Estimates from a network trained on simulations for possibly hypothetical materials (not simulated directly)

ML-r²SCAN+U predicts that the (001) face of indium chromium oxide InCrO$_{4}$ in #88 has a filled surface states above valence top of 0.174 eV.
ML-r2SCAN gives the Os-Ni-La-Al compound OsNi$_{2}$LaAl$_{4}$ in #166 an elastic constant (C11) of 236 GPa.
ML-r2SCAN gives the Ca-La-Al compound CaLaAl$_{2}$ in #38 a permittivity at 633 nm (ε2) of 17.9.
ML-r2SCAN gives the Ti-Mn-Ag-Ga compound TiMnAgGa in #47 a magnetic moment of 0.046 μB per atom.
ML-r2SCAN predicts that the gold platinum hydride Au$_{2}$PtH$_{2}$ in #71 has a states at Fermi level with spin-orbit coupling of 0.178 per eV per atom.
ML-r2SCAN gives the Ni-Pt-W-Au compound Ni$_{9}$Pt$_{4}$W$_{3}$Au$_{8}$ in #77 a magnetic moment of 0.001 μB per atom.
ML-r2SCAN gives Si$_{5}$Ga$_{2}$Ge in #140 a states at the Fermi level of 0.132 per eV per atom.
ML-r²SCAN+rVV10 and r²SCAN predicts that the scandium aluminum arsenide Sc$_{7}$AlAs$_{8}$ in #216 has a largest shear thickness coupling k2 of 0.3 %.
ML-r2SCAN gives the yttrium platinum phosphide Y$_{2}$PtP$_{2}$ in #127 a states at Fermi level with spin-orbit coupling of 0.197 per eV per atom.
ML-r²SCAN+SOC gives BaSr(O$_{2}$)$_{2}$ in #111 a r2SCAN gap with the coupling of 3.20 eV.
ML-r2SCAN predicts that the barium silver rhodium oxide Ba$_{2}$AgRhO$_{6}$ in #225 has an elastic constant (C12) of 88 GPa.
ML-r2SCAN gives LaInZr2Ge2 in P-3m1 (remark: probably metallic, and in good metals electrons carry most of the heat) a minimum lattice thermal conductivity of 0.648 W/(m K).
ML-r²SCAN+U gives YFeTeO$_{6}$ in #163 (at 300 K) a heat capacity weighted anharmonic linewidth percent of frequency of 1.27.
ML-r2SCAN gives IrGe2Sn in Cmcm a cohesive energy with spin-orbit coupling of 4.36 eV/atom.
ML-r2SCAN gives the erbium tin oxide Er$_{2}$Sn$_{2}$O$_{7}$ in #160 a zero point energy of 63.7 meV/atom.
ML-r²SCAN+rVV10 predicts that Na$_{3}$GaFe$_{8}$Te$_{6}$Se$_{5}$ in #14 has a gap slope with pressure of -35 meV/GPa.
ML-HSE06 predicts that Ca$_{2}$TaO$_{3}$N in #71 has an estimated least direct gap with spin-orbit coupling of 2.09 eV.
ML-r2SCAN gives the Mn-Tl compound Mn$_{5}$Tl$_{3}$ in #65 a hydrostatic bulk modulus of 58 GPa.
ML-r²SCAN+U gives Zn2MnO3 in Cc a transverse sound speed of 2.55 km/s.
ML-r2SCAN gives the neutral point defect Va$_{\mathrm{V}}$ in cobalt vanadium oxide CoV$_{2}$O$_{6}$ in #2 (V-rich) a change of net moment of -1.86 μB.
ML-r2SCAN predicts that V2Be9Ca in P4/mmm has a width of hyperbolic range of 0.000 eV.
ML-r²SCAN shifted to the HSE06 gap predicts that Ba$_{2}$AlO$_{3}$F in #129 has a direct absorption at 589 nm of 0.0 per μm.
ML-r²SCAN shifted to the HSE06 gap predicts that Pr2WO6 in Imm2 has a refractive index at long wavelengths of 2.07.
ML-r2SCAN gives Zr2ScIr9 in P4/mmm a wavelength (dip in reflectance) of 508 nm.
ML-r²SCAN+U predicts that Sr$_{9}$TeSe$_{2}$O$_{18}$ in #15 (at 300 K) has a median lifetime (heat carriers) of 4.2 ps.
ML-HSE06, of the electrons alone, at long wavelengths gives K6Rb4Mn2Sn3O15 in P-3m1 a birefringence of 0.108.
ML-GW (G₀W₀@r²SCAN) predicts that the rubidium cadmium bromide Rb$_{2}$CdBr$_{6}$ in #59 has an estimated least direct gap of 3.37 eV.
ML-r²SCAN+rVV10 predicts that Ga(010) on IrO2(100) (rutile structure) (remark: this method failed a lab check) has a work of adhesion (at most twice the metal's surface energy) of 2.47 J/m².
ML-r2SCAN predicts that the thallium strontium bismuth oxide TlSr$_{2}$BiO$_{6}$ in #12 has an elastic constant (C12) of 73 GPa.
ML-r2SCAN predicts that the Sc-Pd-Au compound ScPd$_{4}$Au$_{3}$ in #139 has a longitudinal sound speed of 4.10 km/s.
ML-r2SCAN gives the Ba-Hf-Sn compound Ba$_{3}$Hf$_{3}$Sn$_{8}$ in #71 a least unscreened plasma energy over polarisations of 1.69 eV.
ML-r²SCAN+SOC predicts that Au4AgBr3 in Cmm2 has a valence spin splitting of 12.07 meV.